# Neural-network predictions for known or invented materials (not calculations)

an indium arsenide (110)/Rb₂PtC₂(101̄0) junction was studied in ML-r2SCAN+rVV10 (remark: this method failed a lab check), where its work of separation (WoS) equals 0.30 J m⁻².
Within ML-r2SCAN+rVV10, a monoclinic zirconia(110)/praseodymium oxybromide (001) junction (remark: this method failed a lab check) is found to have a work of separation (WoS) of 0.38 J m⁻².
Within ML-r2SCAN+rVV10, a magnesium germanium phosphide (001)/zinc telluride (100) junction (remark: this method failed a lab check) is found to have a work of separation (WoS) of 1.58 J m⁻².
Within ML-r2SCAN+rVV10, a hafnium silicate (110)/c-BN(110) junction (remark: this method failed a lab check) is found to have a work of separation (WoS) of 1.16 J m⁻².
Within ML-r2SCAN+rVV10, a trigonal germanium dioxide (101̄1)/titanium trisulfide (001) junction (remark: this method failed a lab check) is found to have a work of separation (WoS) of 0.36 J m⁻².
a lithium sulfide (111)/dysprosium(0001) junction was studied in ML-r2SCAN+rVV10 (remark: this method failed a lab check), where its work of separation (WoS) equals 0.96 J m⁻².
P6/mmm Li3N(10-10) on Fm-3m ZrO2(111) was studied in ML-r2SCAN+rVV10 (remark: this method failed a lab check), where its work of separation (WoS) equals 0.95 J m⁻².
an iridium oxide (110)/dicobalt boride (110) junction was studied in ML-r2SCAN+rVV10 (remark: this method failed a lab check), where its work of separation (WoS) equals 3.46 J m⁻².